The numbers that follow are not calculations or measurements: all are machine-learned estimates of what the specified method would give. Some random noise has been added.

Note that the ML-predicted HSE06 pair binding energy for substitutional N on the O site next to the Al-on-Hf substitution in monoclinic HfO2 (remark: all defects neutral) is 0.4 eV.
The ML-predicted HSE06 prediction for the pair binding energy (neutral charge states, negative if unbound) of Hf0.5Zr0.5O2 in hafnia's polar orthorhombic form, with Hf and Zr in alternate (001) planes containing the Bi_Hf substitutional defect and a vacant Hf site as nearest neighbours is about 2.8 eV.
In ML-predicted HSE06, the neutral-state binding energy associated with the first-neighbour pair formed by S at an interstitial site and the Na_Si substitutional defect in hafnon, HfSiO4 is about 6.78 eV.
With the ML-predicted HSE06 functional, the neutral-state binding energy for a single Ni interstitial directly beside a single O vacancy in SnO2 works out to about 1.10 eV.
The predicted binding energy (separated minus paired, all defects neutral) for the nearest-neighbour pair of one Pd atom in place of a host Si atom and Pt substituting for Zr in zircon, ZrSiO4, using ML-predicted HSE06, is 0.9 eV.
Note on a complex of the Fe interstitial and substitutional Re on the Zr site at nearest-neighbour separation in monoclinic ZrO2: neutral-state binding energy with ML-predicted HSE06 is about 4.0 eV.
Note on Ru at an interstitial site as a nearest neighbour of interstitial H in θ-Al2O3: binding energy (cost of moving the two defects far apart, all species neutral) with ML-predicted HSE06 is 2.0 eV.
Checked the ML-predicted HSE06 defect-pair binding energy for one Be atom in place of a host La atom and an extra S atom between lattice sites on neighbouring sites in hexagonal La2O3 (remark: all defects neutral) and got about 1.78 eV.
Evaluating the defect-pair binding energy for a single Zn atom replacing Ga next to the F interstitial in GaN (remark: all defects neutral) with ML-predicted HSE06 gives 1.0 eV.
